# Output of a DFT surrogate for real and hypothetical materials (not first-principles results)

According to ML-r2SCAN shifted to the HSE06 gap, Ba5(LuO3)3F in Cm has a refractive index at long wavelengths of 1.90.

According to ML-r2SCAN + SOC, Fr2Ca3HfH12 in Imm2 has a valence spin splitting coefficient α of 0.1230 eV Å.

At the ML-r2SCAN level, CaSnSe2 in R-3m shows a r2SCAN gap without the coupling of 1.27 eV.

According to ML-r2SCAN+U+rVV10, NaVHP3O10 in Pca21 has an estimated least direct gap of 1.52 eV.

At the ML-HSE06 level, CoMo2RuO10 in Cm shows a reflectance below the gap of 0.157.

At the ML-r2SCAN level, In3Rh2CuGaSb2 in Amm2 shows a resistivity times mean free path of 20.3 ×10⁻¹⁶ Ω m².

According to ML-r2SCAN+rVV10, an InSe(0001) [P63/mmc]/SnSe2(0001) [P-3m1] stack has a shortest distance across of 3.63 Å.

According to ML-r2SCAN, Zr4Mo2Ga3C3 in C2/c has a highest plasma frequency of 2.54 eV.

According to ML-r2SCAN+rVV10, Al-terminated AlB2(0001) with a Mg(0001) overlayer (remark: this method failed a lab check) has a contact angle of 0 degrees.

According to ML-r2SCAN shifted to the HSE06 gap, Li3NbO3 in Pm has an estimated onset above band gap of 0.213 eV.

At the ML-r2SCAN+rVV10 level, Cd2As2O2Te3 in C2/m shows an estimated least direct gap with spin-orbit coupling of 0.67 eV.

At the ML-r2SCAN+rVV10 level, C11H7AuIN in P-1 (at 300 K) shows an isochoric heat capacity of 1.45 MJ/(m³ K).

According to ML-r2SCAN, Sr6Pd5Sb in Cccm has a reflectance (650 nm) of 51.5 %.

At the ML-r2SCAN+rVV10 shifted to the HSE06 gap level, Sn3H5ClN2O in P21/c shows a refractive index at long wavelengths of 2.20.

At the ML-r2SCAN+rVV10 level, a RbHoSe2(10-11) [R-3m]/AgGaSe2(101) [I-42d] stack, fit 2 shows an interface dipole of -1.58 eV.

According to ML-r2SCAN+rVV10 and r2SCAN, MgHgCd2S4 in I-42m has a hole polaron mass of 1.16 m_e.

According to ML-r2SCAN, Mn4CoSi16Ni3 in Pbcm has an elastic constant (C12) of 93 GPa.

According to ML-r2SCAN+rVV10 with HSE06 band edges, a Na2Se(110) [Fm-3m]/Ba4Sb2O(001) [I4/mmm] stack has a conduction offset (film less substrate) of 0.21 eV.

At the ML-r2SCAN+U level, a (1-10)-oriented surface of Sr6YAc(BO3)6 in P-1 (from the bulk band edges) shows an electron affinity of 0.69 eV.

At the ML-r2SCAN+rVV10 with HSE06 band edges level, a KCl(100) [Fm-3m]/KI(110) [Fm-3m] stack, fit 4 shows a conduction offset (film less substrate) of 0.32 eV.

According to ML-r2SCAN, Ti3Ga2Ni12Pd3W6 in F-43m has a rms Fermi velocity of 1.75 ×10⁵ m/s.

According to ML-r2SCAN, OsCoZn2 in P4/mmm has an elastic constant (C13) of 162 GPa.

At the ML-r2SCAN+U, of the electrons alone, at long wavelengths level, NdOBr in P4/nmm shows a birefringence of 0.105.

At the ML-r2SCAN level, Bi2InGaO6 in P21/c shows an estimated least direct gap with spin-orbit coupling of 2.86 eV.